Predictions of a model fitted to DFT for materials that may not exist

Within ML-r2SCAN, of the electrons alone, at long wavelengths, monoclinic Li1 O8 Se2 Y1 in C2 is found to have an index of refraction (n) of 1.73.
orthorhombic Os1 V3 in Cmcm was studied in ML-DFT-r2SCAN, where its reflectivity for light of wavelength 450 nm equals 58.3 %.
Within ML-DFT-r2SCAN, YReSi2 in Immm is found to have an elastic constant C44 of 91.5 GPa.
Within ML-r2SCAN shifted to the HSE06 gap, tetragonal germanium disulfide in I-42d is found to have a long-wavelength refractive index of 2.33.